Task: estimate the ML-HSE06 result for K2Sb4O11 in C2/m, #12.
Answer: predicted band gap 3.8 eV

Task: estimate the ML-r²SCAN+rVV10 result for Cs2HBr in R-3m, #166.
Answer: electron effective mass 0.6 m_e

Q: What does ML-r²SCAN+rVV10 give for a-Ga₁₈Sn₁₆.₁Ca₃.₄O₆₂.₅ (remark: a learned potential made the glass)?
A: The formation energy is -2.0 eV/atom.

Task: estimate the ML model of a dielectric-dependent hybrid + spin-orbit coupling result for the AgNb0.25Ta0.75O3/barium titanate heterojunction on SrZrO3(001) (remark: this method failed a lab check).
Answer: hole barrier from the first layer into the second 0.2 eV

Q: What does an ML model of the study of a defect (r²SCAN+rVV10, against HSE06's band edges) give for interstitial H in ZnTe in P42/mnm (remark: further charges may be stable)?
A: The defect's formation energy in mid-gap, under the growth that favours it is 1.9 eV.

Q: What does ML-PBEsol give for Zr4ON4 in I4/m, #87?
A: The shear modulus is 136 GPa.

Task: estimate the ML-r²SCAN+rVV10 result for F-43m ZnTe(110) on Cmcm ZrGe2(001) (remark: this method failed a lab check).
Answer: work of separation 0.8 J/m²

Q: What does an ML model of a learned potential give for amorphous Al0.37Sc0.37Si0.26O1.63?
A: The density is 3.0 g/cm³.